About these data: all values are estimated by a machine-learned model of the named method and are neither calculated nor measured. Some random noise has been added.

The relaxed work of separation (cost per unit area of detaching the film, with the impurity on the more favourable face) for an interface holding 7.7 atoms/nm² of C between Ru (0001) and B-terminated ZrB2 (0001) (aluminium diboride structure) (remark: not checked against measurements), according to surrogate DFT (r2SCAN), is about 3.4 J m-2.
In the case of the Ag (111)/VN (001) (rock salt structure) junction incorporating 4.8 P atoms per square nanometre (remark: this method has passed no lab check, and failed one on pairs that react), the interfacial work of separation from surrogate r2SCAN+rVV10 is about 1.1 J m-2.
Note that the surrogate DFT (r2SCAN) relaxed work of separation (impurity left on the energetically preferred surface) for the Al3Sc (111)/Ta2C (0001) (anti-CdI2 structure) interface after the addition of Mn at a coverage of 3/4 ML (remark: not checked against measurements) is about 3.8 J m-2.
Estimated work of separation (relaxed, with the impurity staying on whichever surface gives the lower energy) for the Cu (001)/ZrN (001) (rock salt structure) interface with N at 1/2 monolayer coverage (remark: this method has passed no lab check, and failed one on pairs that react) (surrogate r2SCAN+rVV10): 2.5 J m-2.
The surrogate r2SCAN+rVV10 functional places the relaxed work of separation (cost per unit area of detaching the film, with the impurity on the more favourable face) for the interface between Pt (001) and WO3 (001) (monoclinic tungsten trioxide structure) containing S impurities at 9.2e14 cm⁻² (remark: this method failed a lab check: a work of adhesion's change between two substrates) at 0.3 J m-2.
Our surrogate r2SCAN+rVV10 estimate of the relaxed film-substrate work of separation for the NiAl (110)-on-HfSi2 (101) (C49 structure) interface carrying P at 4.0 atoms per nm² (remark: this method has passed no lab check, and failed one on pairs that react) is 2.4 J m-2.
The surrogate r2SCAN+rVV10 relaxed separation energy per unit area for Co (0001) in contact with MgWO4 (010) (wolframite structure) across an interface containing 0.38 ML of F (remark: this method failed a lab check: a work of adhesion's change between two substrates) is 0.6 J m-2.
Applied to Ba (110) on Zr-terminated ZrB2 (0001) (aluminium diboride structure) with 4.8 atoms of B per square nanometre trapped beneath the film (remark: not checked against measurements), surrogate DFT (r2SCAN) gives the relaxed adhesion energy (work per area to split the interface, minimized over which surface keeps the impurity) as 2.1 J m-2.
Going by surrogate r2SCAN+rVV10, the relaxed work of separation (cost per unit area of detaching the film, with the impurity on the more favourable face) for Zn (0001) deposited over 10.9 atoms/nm² of H on LaScO3 (100) (orthorhombic perovskite structure) (remark: this method failed a lab check: a work of adhesion's change between two substrates) should be 0.62 J m-2.
Surrogate r2SCAN+rVV10 separation energy per unit area (after relaxation, impurity kept on the side that minimizes the energy) for a layer of Ir (001) on a substrate of TiO2-terminated BaTiO3 (001) (cubic perovskite structure) with 6.3 P atoms per square nanometre sandwiched between them (remark: this method failed a lab check: a work of adhesion's change between two substrates): about 1.0 J m-2.
Surrogate DFT (r2SCAN) relaxed work of separation for Ir (111) on Pd2Si (0001) (Fe2P structure) with 1.2e15 atoms/cm² of B between them (remark: not checked against measurements): 2.6 J m-2.
With the surrogate r2SCAN+rVV10 functional, the relaxed work of adhesion for Al (001) deposited over O at 2/3 monolayer coverage on TiO2 (110) (rutile structure) (remark: this method failed a lab check: a work of adhesion's change between two substrates) works out to about 2.2 J m-2.
Surrogate DFT (r2SCAN) predicts the film-substrate work of separation (including relaxation, with the impurity remaining on the surface where it is more stable) for ZrO2 (210) (polar orthorhombic hafnia structure) covered first with 0.20 ML of Si and then with Nb (110) (remark: not checked against measurements) to be 1.3 J m-2.
Using surrogate DFT (r2SCAN), we find that the work of separation for an overlayer of Ru (0001) on Si-terminated La2SiO5 (010) (X1 oxyorthosilicate structure) with 1/2 ML of Cl at the buried interface (remark: not checked against measurements) is 0.2 J m-2.
The surrogate r2SCAN+rVV10 prediction for the work of separation (relaxed, with the impurity staying on whichever surface gives the lower energy) of Mg (0001)/B-terminated MgB2 (0001) (aluminium diboride structure) with H at 1.8 atoms per nm² between film and substrate (remark: this method has passed no lab check, and failed one on pairs that react) is about 3.9 J m-2.
Entry for TiN (001) in contact with La-terminated La2SiO5 (010) (X1 oxyorthosilicate structure) across an interface containing a sheet density of 1.4e15 H atoms per cm² (remark: this method failed a lab check: a work of adhesion's change between two substrates): surrogate r2SCAN+rVV10 separation energy per unit area (after relaxation, impurity kept on the side that minimizes the energy) = about 0.85 J m-2.
Density functional theory with surrogate DFT (r2SCAN) puts the relaxed adhesion energy (work per area to split the interface, minimized over which surface keeps the impurity) for Ru (0001) on OsO2 (110) (rutile structure) with 8.3 atoms/nm² of Cl where the two meet (remark: not checked against measurements) at about 0.6 J m-2.
The table lists the surrogate r2SCAN+rVV10 relaxed separation work for TiN (001)/Mo2C (111) (ζ-Fe2N structure) with an amount of Si equivalent to 0.53 ML between film and substrate (remark: this method has passed no lab check, and failed one on pairs that react) as about 1.51 J m-2.
